A fitted model's guesses for materials that may not exist:

We ran ML-r2SCAN+rVV10 on NaAgSc₂O₄ in P3̄m1 and found that its hole effective mass is 2.5 m0.